These calculated values have been blurred a little, so none is exact

Calculations on the Al-on-Ga substitution adjacent to interstitial O in β-Ga2O3 (C2/m) with approximate HSE06 yield an energy gain upon Al_Ga(0) + O_i(0) → Al_Ga–O_i(0) of 0.57 eV.
With approximate HSE06, we obtain for fluorine on the oxygen site beside calcium at an aluminum site in alpha-Al2O3 (R-3c) a complex binding energy, Ca_Al(+1) + F_O(+1) → Ca_Al–F_O(+2) of 0.07 eV.
With approximate HSE06, we obtain for the 1NN complex of the V_O defect with Zr at a site normally held by Hf in monoclinic HfO2 a binding energy (positive if they attract) (Zr_Hf(0) + v_O(+1) → Zr_Hf–v_O(+1)) of -0.1 eV.
With approximate HSE06, we obtain for the Hf_Al-Hf_Al complex in 2H-AlN a fixed-charge binding energy (q = -1) of 1.95 eV.
With approximate HSE06, we obtain for one Ga atom in an interstitial position with the Mn-on-Ga substitution as its nearest neighbour in wurtzite GaN (remark: Mn_Ga–Ga_i(+1) has rearranged away from the named sites) a binding energy in the neutral charge state of 3.5 eV.
With approximate HSE06, we obtain for interstitial F as a nearest neighbour of the F_i defect in 4H-SiC a binding energy (positive if they attract) (between neutral defects) of 3.83 eV.
Calculations on Mg at a site normally held by C next to B at a site normally held by C in diamond with approximate HSE06 yield a binding energy of the pair in charge state -2 of -1.26 eV.
With approximate HSE06, we obtain for Sn on In's site next to a vacancy of Zn in crystalline InGaZnO4, with Ga and Zn ordered in rows (remark: the host may rearrange around Sn_In–v_Zn(+1); Sn_In–v_Zn can rearrange into a lower defect; the host may rearrange around v_Zn(0)) a complex binding energy, Sn_In(+1) + v_Zn(0) → Sn_In–v_Zn(+1) of -0.21 eV.
With approximate HSE06, we obtain for Be substituting for Ga next to a Ga vacancy in zinc-blende GaAs (remark: Be_Ga–v_Ga(0) can rearrange into a lower defect; the host may rearrange around Be_Ga–v_Ga(0); Be_Ga–v_Ga can rearrange into a lower defect; v_Ga can rearrange into a lower defect) a binding energy (attraction positive) for Be_Ga(-1) + v_Ga(0) + h⁺ → Be_Ga–v_Ga(0) of 0.03 eV.
With approximate HSE06, we obtain for the Sn_Si-F_i pair in alpha-quartz SiO2 (remark: Sn_Si–F_i can rearrange into a lower defect; F_i can rearrange into a lower defect) a E_B (neutral) of 0.9 eV.
Calculations on a complex of lithium on the magnesium site and a V_Mg vacancy in rock-salt MgO with approximate HSE06 yield a binding energy (attraction positive) for Li_Mg(-1) + v_Mg(-2) → Li_Mg–v_Mg(-3) of -0.72 eV.
Calculations on an interstitial Fe atom immediately neighbouring Zn substituting for Si in silicon with approximate HSE06 yield a binding energy (positive if they attract) (Zn_Si(-1) + Fe_i(+1) → Zn_Si–Fe_i(0)) of 1.54 eV.
Calculations on a complex of a vacant S site and a H_i interstitial in bulk 2H-WS2 with approximate HSE06 yield a pair binding energy (v_S(0) + H_i(0) → v_S–H_i(0)) of 2 eV.
With approximate HSE06, we obtain for Ge on La's site next to N on O's site in hexagonal La2O3 (remark: Ge_La–N_O(+8) may not be converged; the host may rearrange around N_O(+7); N_O(+7) may not be converged) a binding energy evaluated at the host's own trapped hole's level of 0.46 eV.
With approximate HSE06, we obtain for the nearest-neighbour configuration of W substituting for Hf and the Hf vacancy in HfZrO4 (Pc) (an ordered alloy) (remark: W_Hf–v_Hf can rearrange into a lower defect; v_Hf(0) can rearrange into a lower defect; the host may rearrange around v_Hf(0); v_Hf can rearrange into a lower defect; a level of W_Hf–v_Hf may be missing) a charge-neutral pair binding energy of 3.73 eV.